Machine-learning estimates, not calculations

{"formula": "P-6m2 TaN(10-10) on I4/m Ba2CaWO6(112)", "xc": "surrogate r2SCAN+rVV10", "remark": "this method failed a lab check: work of separation", "interface separation energy [J/m²]": 1.47}
{"formula": "Na(100) (Im-3m)/TiAl(001) (P4/mmm) junction", "xc": "surrogate r2SCAN+rVV10", "interface separation energy [J/m²]": 1.06}
{"formula": "Cu2GeTe3(121) (Imm2)/BaNb7O9(001) (P4/mmm) junction", "xc": "surrogate r2SCAN+rVV10", "interface separation energy [J/m²]": 0.93}
{"formula": "film of Ag(111) on BaWO4(101) (scheelite structure)", "xc": "surrogate r2SCAN+rVV10", "remark": "this method failed a lab check: a work of adhesion's change between two substrates", "work of interfacial separation per unit area [J/m²]": 0.45}
{"formula": "ZrN(100) (Fm-3m)/MgB4(101) (Pnma) junction", "xc": "surrogate r2SCAN+rVV10", "remark": "this method failed a lab check: work of separation", "interface separation energy [J/m²]": 2.16}
{"formula": "NiAl(110) (Pm-3m)/W5Si3(110) (I4/mcm) junction", "xc": "surrogate r2SCAN+rVV10", "interface separation energy [J/m²]": 3.7}
{"formula": "Ni3Ge(110) (Pm-3m)/WC(11-20) (P-6m2) junction", "xc": "surrogate r2SCAN+rVV10", "interface separation energy [J/m²]": 4.63}
{"formula": "RbCl(100) (Fm-3m)/BaS(100) (Fm-3m) junction", "xc": "surrogate r2SCAN+rVV10", "interface separation energy [J/m²]": 0.57}